Estimated by a model fitted to DFT

Formula  Space group  System  Theory  Result
cubic diamond (carbon)  -  substitutional N atom neighboring a substitutional Te atom  ML-estimated HSE06  association energy for neutral pair from neutral constituents (energy released on pairing) 2.58 eV
IGZO  P2/m  Ag at the In position neighboring Sc at the In position, alloy with ordered site occupancy  ML-HSE06  association energy for (Ag_In–Sc_In)⁻ from Ag_In⁻ + Sc_In⁰ (energy released on pairing) 0.14 eV
bixbyite In2O3  Ia-3  Re on In's site next to Si on In's site  estimated HSE06  association energy for (Re_In–Si_In)⁵⁺ from Re_In⁴⁺ + Si_In⁺ (energy released on pairing) -0.5 eV
hexagonal boron nitride  -  Ga at the B position neighboring Ni at an interstitial site  estimated HSE06  association energy for (Ga_B–Ni_i)²⁻ from Ga_B⁻ + Ni_i⁻ (energy released on pairing) 1.27 eV
β-gallium(III) oxide  C2/m  Mo at the Ga position neighboring Li at an interstitial site  ML-HSE06  association energy for (Mo_Ga–Li_i)²⁺ from Mo_Ga⁺ + Li_i⁺ (energy released on pairing) -0.35 eV
2H-tungsten disulphide  -  La at the W position neighboring Ti at the W position  surrogate HSE06  association energy for (La_W–Ti_W)³⁻ from La_W⁻ + Ti_W²⁻ (energy released on pairing) -0.78 eV
m-zirconium dioxide  -  Ba at the Zr position neighboring Ta at the Zr position  surrogate HSE06  association energy for (Ba_Zr–Ta_Zr)⁺ from Ba_Zr⁰ + Ta_Zr⁺ (energy released on pairing) 0.22 eV
hexagonal gallium(III) nitride  -  O at the N position neighboring Re at the Ga position  ML-predicted HSE06  association energy for (O_N–Re_Ga)³⁺ from O_N⁺ + Re_Ga²⁺ (energy released on pairing) -1.46 eV
rutile (titania)  -  Nb at the Ti position neighboring Cr at an interstitial site  ML-estimated HSE06  association energy for neutral pair from neutral constituents (energy released on pairing) 0.21 eV
HfZrO4  Pc  Ag on Hf's site next to Y on Zr's site, an ordered alloy  surrogate HSE06  association energy for (Ag_Hf–Y_Zr)⁰ from Ag_Hf⁰ + Y_Zr⁰ (energy released on pairing) 0.83 eV
2H-MoS2  P63/mmc  I on S's site next to a vacancy of Mo  ML-estimated HSE06  association energy for (I_S–V_Mo)²⁻ from I_S⁺ + V_Mo³⁻ (energy released on pairing) 2.2 eV
cubic zinc(II) selenide  -  Ga at the Zn position neighboring a vacancy on the Zn sublattice  surrogate HSE06  association energy for (Ga_Zn–V_Zn)⁻ from Ga_Zn⁺ + V_Zn²⁻ (energy released on pairing) 0.88 eV